Estimates from a network trained on simulations for real and hypothetical materials (not first-principles results).

With ML-HSE06, we obtain for Y_Mg in monoclinic Mg₅ZnO₆ [C2/m] (remark: further charges may be stable) a transition level above valence band (+1/0) of 5.5 eV.
Calculations on Mg_Ga in rhombohedral HgGa₄As₄Se [R3m] with ML-r2SCAN+rVV10 with HSE06 band edges (remark: further charges may be stable) yield a transition level above valence band (+1/0) of 0.0 eV.